Estimates, from a fitted model

Columns: ML-estimated C_11 [GPa]; ML-estimated mean atomic volume [Å³]; ML-estimated rigidity [GPa]; ML-estimated formation enthalpy [eV/atom]
CrRhNi is 280 12.54 96 -0.07
ErBrO₄ is 120 14.68 29.0 -1.51
Zn0.74Fe0.1782Ni0.0018Mg0.08Al2O4 is 290 9.56 103 -3.06
Y₀.₁₅Sm₀.₈₅N is 280 15.67 102 -1.77
Y3In3VGe2 is 140 22.1 46.9 -0.61
Ca₀.₉₅Mn₀.₀₅O is 220 13.85 77 -3.22
MgCl₂O₆ is 57 14.12 14.4 -0.68
Al₃Co₁.₃₃Cu₀.₆₇ is 250 13.56 80 -0.42
Zr₀.₅₈Cr₂.₄₂ is 240 14.04 69 0.00
PbMg₀.₃₆Nb₀.₆₄O₃ is 150 13.31 56 -2.28
Tl₀.₂₅Cs₀.₇₅Cl is 32 37.8 6.8 -1.95
CaSb₁₂Ru₄ is 170 23.4 50.1 -0.32
CuGa2S4 is 90 19.81 27.7 -0.78
CuI₂ (P3̄m1) is 30 32.1 8.5 -0.22
Rb₂SeBr₆ is 22 32.4 7.7 -1.03
V4Ni2PbO13 is 140 12.57 39.6 -2.04
NBr is 9 28.0 4.25 0.23
CoNi2Sb2C is 230 14.24 62 -0.07
C₀.₃N₁.₇ (P6₃/mmc) is 17 13.24 5.6 0.69
Cr₀.₉Fe₀.₁ is 340 12.03 110 0.07
CaRu₃S₇ is 180 17.15 53 -0.83
Cl₂₀Dy₄K₂Mg₃ is 43 26.9 10.8 -2.44
SbPt0.25Ru0.75 is 250 18.85 64 -0.29
InTaS4 is 78 21.7 22.9 -0.90
Re3P7 is 360 14.59 144 -0.47
HoCo₂B₂N (I4/mmm) is 350 10.47 100 -0.79
Cr₀.₁W₀.₉ is 510 15.49 154 0.01
Sr₇Tl₂H₁₂Br₄ is 69 18.93 20.7 -0.96
Ba₀.₉Sn₀.₁BrF is 69 25.3 18.0 -3.28
Pd₀.₀₆Pb₀.₉₄Cl₂ is 38 26.7 10.2 -1.20
Zn₀.₆₉S₀.₃₁ is 90 18.70 28.1 -0.51
Pb₀.₄Sn₀.₆ is 61 29.6 15.7 -0.02